ML-r2SCAN predicts that CrAgRh3Sr in #187 has an absorption of a small sphere in water (700 to 1350 nm) of 3.84 μm²/μm³. ML-r2SCAN gives Ga2MnNb in #123 an absorption of a small sphere in water (700 to 1350 nm) of 5.10 μm²/μm³. ML-r2SCAN predicts that Sn2Zr2Hf in #127 has an absorption of a small sphere in water (700 to 1350 nm) of 6.15 μm²/μm³. ML-r2SCAN predicts that In3Pd2P4 in P-1 has an absorption of a small sphere in water (700 to 1350 nm) of 5.29 μm²/μm³. ML-r2SCAN+rVV10 predicts that joséite-B (Bi4Te2S) has an absorption of a small sphere in water (700 to 1350 nm) of 2.69 μm²/μm³. ML-r2SCAN gives CaGa2Si2 in I4/mmm an absorption of a small sphere in water (700 to 1350 nm) of 4.35 μm²/μm³. ML-r2SCAN predicts that Al3MnLa2 in #166 has an absorption of a small sphere in water (700 to 1350 nm) of 4.15 μm²/μm³. ML-r2SCAN+rVV10 predicts that BaK2B3CN2 in #5 has an absorption of a small sphere in water (700 to 1350 nm) of 23.2 μm²/μm³. ML-r2SCAN gives Ca2ZnAgN in Amm2 an absorption of a small sphere in water (700 to 1350 nm) of 10.6 μm²/μm³. ML-r2SCAN predicts that InMn5Cu6 in #79 has an absorption of a small sphere in water (700 to 1350 nm) of 5.66 μm²/μm³. ML-r2SCAN gives AlNb2Zr8SrAs2O5 in #129 an absorption of a small sphere in water (700 to 1350 nm) of 5.88 μm²/μm³. ML-r2SCAN predicts that Sr2LaAg6Au4 in Cmmm has an absorption of a small sphere in water (700 to 1350 nm) of 5.32 μm²/μm³. ML-r2SCAN predicts that MgPtY in #189 has an absorption of a small sphere in water (700 to 1350 nm) of 5.56 μm²/μm³. ML-r2SCAN gives Al3IrTi2 in #194 an absorption of a small sphere in water (700 to 1350 nm) of 4.58 μm²/μm³. ML-r2SCAN predicts that Pt3Ir11NiV2 in #5 has an absorption of a small sphere in water (700 to 1350 nm) of 2.05 μm²/μm³. ML-r2SCAN+rVV10 gives Li2Te3AgBi4 in #115 an absorption of a small sphere in water (700 to 1350 nm) of 6.33 μm²/μm³. ML-r2SCAN gives PtHf2Ge3 in #166 an absorption of a small sphere in water (700 to 1350 nm) of 4.26 μm²/μm³. ML-r2SCAN gives Pt6Ir5Ni3Zr2 in #12 an absorption of a small sphere in water (700 to 1350 nm) of 3.00 μm²/μm³. ML-r2SCAN gives ScRuB4 in Cmmm an absorption of a small sphere in water (700 to 1350 nm) of 5.81 μm²/μm³. ML-r2SCAN gives In2AgGePd in #99 an absorption of a small sphere in water (700 to 1350 nm) of 3.82 μm²/μm³. ML-r2SCAN gives Cu2BaP in #194 an absorption of a small sphere in water (700 to 1350 nm) of 8.8 μm²/μm³. ML-r2SCAN predicts that Au12Pd21Ni2Cu5 in #12 has an absorption of a small sphere in water (700 to 1350 nm) of 3.97 μm²/μm³. ML-r2SCAN predicts that CuPdTa3 in #107 has an absorption of a small sphere in water (700 to 1350 nm) of 4.53 μm²/μm³. ML-r2SCAN predicts that Sn2Ag2ScY in #156 has an absorption of a small sphere in water (700 to 1350 nm) of 2.98 μm²/μm³.